monolayer PtTe2 on ZrSiSe
functional: ML-r²SCAN+rVV10 with HSE06 band edges
remark: this method failed a lab check
electron barrier: 0.92 eV